Estimated by a model fitted to DFT

We ran ML-r²SCAN+rVV10 on PbBrF (001) covered by Y2C3 (100) (remark: this method failed a lab check: work of separation) and found that its interface separation energy is 1.07 J/m^2.
We ran ML-r²SCAN+rVV10 on CaMoO4 (112) with a La (111) overlayer (remark: this method failed a lab check: a work of adhesion's change between two substrates) and found that its work of interfacial separation per unit area is 1.68 J/m^2.
We ran ML-r²SCAN+rVV10 on RuAl (100) covered by VB (111) and found that its interface separation energy is 5.9 J/m^2.
We ran ML-r²SCAN+rVV10 on Fm-3m Au(100) on Pnma SrCO3(001) (remark: this method failed a lab check: work of separation) and found that its interface separation energy is 0.51 J/m^2.
We ran ML-r²SCAN+rVV10 on BeTe (110) covered by Mg2GeO4 (110) and found that its interface separation energy is 2.13 J/m^2.
When MgBr2 (0001) covered by MnF2 (110) is calculated with ML-r²SCAN+rVV10, the interface separation energy is 0.21 J/m^2.
We ran ML-r²SCAN+rVV10 on YNbO4 (010) covered by trigonal La2O3 (0001) and found that its interface separation energy is 1.43 J/m^2.
We ran ML-r²SCAN+rVV10 on Y2S3 (10-1) covered by WSi2 (110) (remark: this method failed a lab check: work of separation) and found that its interface separation energy is 1.08 J/m^2.
When P4/nmm LaOCl(001) on C2/c SrAl4O7(110) is calculated with ML-r²SCAN+rVV10, the interface separation energy is 0.44 J/m^2.
We ran ML-r²SCAN+rVV10 on Nb2O5 (100) covered by VRh3 (110) (remark: this method failed a lab check: work of separation) and found that its interface separation energy is 2.29 J/m^2.
We ran ML-r²SCAN+rVV10 on MoB (112) with a La (111) overlayer (remark: this method has passed no lab check, and failed one on pairs that react) and found that its work of interfacial separation per unit area is 3.14 J/m^2.
We ran ML-r²SCAN+rVV10 on I4/m Zr5Te4(100) on Pm-3m CsPbCl3(110) (remark: this method failed a lab check: work of separation) and found that its interface separation energy is 0.49 J/m^2.
We ran ML-r²SCAN+rVV10 on P-3m1 SiTe2(0001) on I41/a CaZnF4(112) (remark: this method failed a lab check: work of separation) and found that its interface separation energy is 0.27 J/m^2.
We ran ML-r²SCAN+rVV10 on Cmcm TaB(010) on Im-3 IrSb3(110) (remark: this method failed a lab check: work of separation) and found that its interface separation energy is 3.83 J/m^2.
We ran ML-r²SCAN+rVV10 on Si (110) covered by ZrB2 (10-11) (remark: this method failed a lab check: work of separation) and found that its interface separation energy is 2.8 J/m^2.
We ran ML-r²SCAN+rVV10 on Pnma NiGe(001) on R-3m RbLaO2(10-14) (remark: this method failed a lab check: work of separation) and found that its interface separation energy is 0.98 J/m^2.